(10-10) AuTi₃Sb₅ surface (P6₃/mcm) by ML-r²SCAN+rVV10 → surface formation energy 0.74 J m-2
Ca₅BaTe₆ (C2/m), Ba-site K by ML-r²SCAN+rVV10 with HSE06 band edges (remark: further charges may be stable) → (0/−) charge transition level above the VBM 0.08 eV
(102) AlIr₂ZrSr surface (I-4m2) by ML-r2SCAN meta-GGA → electron work function 3.24 eV
NbCuTl₂Te₄ (Fddd) by ML-r²SCAN+rVV10 (remark: without LO-TO splitting) → maximum zone-center phonon frequency (no LO-TO splitting) 255 cm-1
Pt2PdBe (P4/mmm) by ML-r2SCAN meta-GGA → formation enthalpy -0.44 eV atom⁻¹
GeIr₃ (Pm-3m) by ML-r2SCAN meta-GGA → direction-averaged coefficient of linear thermal expansion (CLTE) at 300 K 8.9 ppm/°C
(011) Ti₂K₂Cs₄O₇ surface (P2₁/c) by ML-r2SCAN meta-GGA → ionization potential (IP) 3.24 eV
Sr3ZrO5 (P4/ncc), Eu on Sr's site by ML-HSE06 hybrid DFT (remark: further charges may be stable) → (+/0) charge transition level above the VBM 2.81 eV
C₂₀H₁₂CuN₂O₄ (Pmn2₁) by ML-r²SCAN+rVV10 → predicted band gap Eg 1.56 eV
film of R-3c alumina(01-12) on R-3 barium hexafluorostannate (01-12) by ML-r²SCAN+rVV10 with HSE06 band edges → hole barrier from Al₂O₃ into BaSnF₆ 2.76 eV
gallium sesquioxide (C2/m), O-site N by ML-PBE0 (remark: further charges may be stable) → (0/−) charge transition level above the VBM 3.43 eV
(011) Zn₂Cu₅Mg surface (Immm) by ML-r2SCAN meta-GGA → electron work function 4.00 eV
IrInLi₂S₄ (R-3m), temperature: 300 by ML-r²SCAN+rVV10 → isotope-pure κph at T = 300 K, averaged over directions (BTE, r2SCAN) 4.4 W/mK
Ca₂SrRaGe₅ (P1) by ML-r2SCAN meta-GGA → direction-averaged coefficient of linear thermal expansion (CLTE) at 300 K 16.1 ppm/°C
P2W5Br4O15 (Cm) by ML-HSE06+D3 → predicted band gap Eg 1.12 eV
AgCaO₂ (Cmce) by ML-r2SCAN meta-GGA → electrical resistivity at 300 K 31.9 μΩ cm